Surrogate-model predictions

With ML-HSE06, we obtain for the F_O-Nb_Hf complex in polar orthorhombic HfO2 a binding energy with pair and constituents neutral of 1.42 eV.

Calculations on Te occupying one Si site paired with C occupying one Si site at nearest-neighbour distance in 4H-SiC with ML-predicted HSE06 yield a complex binding energy, C_Si(0) + Te_Si(+1) → C_Si–Te_Si(+1) of 0.51 eV.